1. triclinic Sr3B2O6 (P-1): ML-r2SCAN+rVV10 ρ 4.14 g/cm³
2. orthorhombic Li2RbAs (Pmmn): ML-r2SCAN+rVV10 ρ 2.91 g/cm³
3. hexagonal In3Au3Ti2 (P-62m): ML-DFT-r2SCAN ρ 11.1 g/cm³
4. NaF (Fm-3m): ML-r2SCAN+rVV10 ρ 2.91 g/cm³
5. monoclinic SnZrK2S4 (P2/m): ML-r2SCAN+rVV10 ρ 3.52 g/cm³
6. orthorhombic Pt3TlNaS4 (Fmmm): ML-r2SCAN+rVV10 ρ 8.34 g/cm³
7. Cs3TeSe (P-6): ML-r2SCAN+rVV10 ρ 4.19 g/cm³
8. orthorhombic BaSr5Zn6Ge12N24 (C222): ML-HSEsol ρ 5.81 g/cm³
9. Sr2Pt4AgZn3 (P-4m2): ML-DFT-r2SCAN ρ 10.7 g/cm³
10. tetragonal MnSrPF (P4/nmm): ML-DFT-HSE06 ρ 4.35 g/cm³
11. Sr2NiPd3Ga4 (P-4m2): ML-DFT-r2SCAN ρ 7.12 g/cm³
12. triclinic Ag2Ti4CuPtNa2 (P1): ML-DFT-r2SCAN ρ 6.31 g/cm³
13. monoclinic Ba2TiO6 (P2/c): ML-r2SCAN+U ρ 5.08 g/cm³
14. triclinic C5H8O3Se (P-1): ML-r2SCAN+rVV10 ρ 1.99 g/cm³
15. orthorhombic TaTi2Ge6 (C222): ML-DFT-r2SCAN ρ 8.30 g/cm³
16. trigonal IrAl3Se6 (P-31c): ML-r2SCAN+rVV10 ρ 5.43 g/cm³